Approximate values from a learned model for materials that may not exist (not first-principles results)

With ML-r2SCAN+rVV10, we obtain for ZnO-SnO₂-MgO glass (molar ratio 56:38:6) (remark: a learned potential made the glass) a density of 6.02 g/cm³.